Surrogate-model predictions

Within estimated r2SCAN+rVV10, a HfRu(100) (Pm-3m)/KBiS2(11-20) (R-3m) junction (remark: this method failed a lab check: work of separation) is found to have a work per unit area to separate the interface into two free surfaces of 2.45 J m-2.

a Ru5Si3(100) (Pbam)/Hf(0001) (P63/mmc) junction was studied in estimated r2SCAN+rVV10, where its work per unit area to separate the interface into two free surfaces equals 5.19 J m-2.

Ccce AuSn4(110) on Pnnm CaCl2(100) was studied in estimated r2SCAN+rVV10 (remark: this method failed a lab check: work of separation), where its work per unit area to separate the interface into two free surfaces equals 0.23 J m-2.

P4/mmm FeNi(101) on Pm-3m Ti3InN(111) was studied in estimated r2SCAN+rVV10, where its work per unit area to separate the interface into two free surfaces equals 4 J m-2.

Within estimated r2SCAN+rVV10, a V2AlC(0001) (P63/mmc)/Zn2V2O7(110) (C2/m) junction (remark: this method failed a lab check: work of separation) is found to have a work per unit area to separate the interface into two free surfaces of 3.29 J m-2.

F-43m CdSe(100) on P-43m Cu3TaTe4(100) was studied in estimated r2SCAN+rVV10, where its work per unit area to separate the interface into two free surfaces equals 0.7 J m-2.

a ZrAl3(001) (I4/mmm)/Ni3Sn4(001) (C2/m) junction was studied in estimated r2SCAN+rVV10, where its work per unit area to separate the interface into two free surfaces equals 2.75 J m-2.

a CuGaSe2(101) (I-42d)/CsCl(110) (Pm-3m) junction was studied in estimated r2SCAN+rVV10, where its work per unit area to separate the interface into two free surfaces equals 0.32 J m-2.

an Ir(100) (Fm-3m)/Co2FeGa(100) (Fm-3m) junction was studied in estimated r2SCAN+rVV10, where its work per unit area to separate the interface into two free surfaces equals 5.99 J m-2.

Within estimated r2SCAN+rVV10, the Ce(001)/delafossite-structured PdCoO2(01−12) interface (remark: this method has passed no lab check, and failed one on pairs that react) is found to have a reversible work per unit area to separate the interface into two free surfaces of 3.73 J m-2.

Within estimated r2SCAN+rVV10, a TiSe2(0001) (P-3m1)/Cd(0001) (P63/mmc) junction is found to have a work per unit area to separate the interface into two free surfaces of 0.66 J m-2.

Pm-3m LaB6(111) on R3m InSe(0001) was studied in estimated r2SCAN+rVV10 (remark: this method failed a lab check: work of separation), where its work per unit area to separate the interface into two free surfaces equals 0.37 J m-2.

a Rb2PtC2(11-20) (P-3m1)/LiO(0001) (P63/mmc) junction was studied in estimated r2SCAN+rVV10, where its work per unit area to separate the interface into two free surfaces equals 0.94 J m-2.

Within estimated r2SCAN+rVV10, an YGe(010) (Cmcm)/TiB2(10-11) (P6/mmm) junction is found to have a work per unit area to separate the interface into two free surfaces of 2.69 J m-2.

Within estimated r2SCAN+rVV10, a TiAl3(001) (I4/mmm)/TmIn3(110) (Pm-3m) junction is found to have a work per unit area to separate the interface into two free surfaces of 2.21 J m-2.

Within estimated r2SCAN+rVV10, Fd-3m ZrMo2(110) on Pnma CoB(001) is found to have a work per unit area to separate the interface into two free surfaces of 4.81 J m-2.